Throughout this document, values are a machine-learned model's estimates of what the named functional would produce, not calculations or measurements. Some random noise has been added.

As for a complex of a substitutional vanadium impurity at the Ga site and interstitial Mn in gallium(III) nitride (GaN), the binding energy (positive if they attract) (between neutral defects) with estimated HSE06 comes out at about 1.3 eV.
Evaluating the pairing energy (neutral defects, > 0 is attractive) for Be on Si's site next to Hf on Si's site in α-quartz SiO2 (P3221) with estimated HSE06 gives 1.4 eV.
The estimated HSE06 result for the binding energy of the complex (neutral pair from neutral constituents, positive if bound) of interstitial Ag next to interstitial Pd in rutile GeO2 (P42/mnm) is 0.83 eV.
As for a Ta–Mg defect pair (Ta$_{i}$–Mg$_{B}$) in zinc-blende boron nitride, the binding energy (positive if they attract) (between neutral defects) with estimated HSE06 comes out at 5.9 eV.
Turning to Sb_Al–C_Al in θ-aluminium oxide, the estimated HSE06 binding energy Eb (neutral defects, isolated defects minus complex) amounts to 1.6 eV.
Our estimated HSE06 estimate of the binding energy Eb (neutral defects, energy released on pairing) for P on W's site next to interstitial N in 2H-WS2 (P63/mmc) is about 1.0 eV.
The pair binding energy (positive if bound) for neutral defects that estimated HSE06 assigns to the Au_i–As_N center in zinc-blende boron nitride is about 1.3 eV.
Here the association energy (neutral pair from neutral constituents, positive = bound) for a beryllium–lithium defect pair (Be<sub>La</sub>–Li<sub>i</sub>) in A-La<sub>2</sub>O<sub>3</sub> is given by estimated HSE06 as 5.2 eV.
System: Li on the Al site paired with a vacancy on the O sublattice in θ-alumina; functional: estimated HSE06; Eb (isolated defects minus complex) for neutral pair from neutral constituents: 6.90 eV.
What does estimated HSE06 give for the defect binding energy (pair and separate parts all uncharged, positive means bound) of MoTe2 monolayer with a single chlorine adatom sitting right next to one zinc atom in place of a host Te atom? 2.3 eV.
What does estimated HSE06 give for the binding energy of an adsorbed vanadium atom taken up by a single Te vacancy in MoTe2 monolayer (remark: all defects neutral)? 1.13 eV.
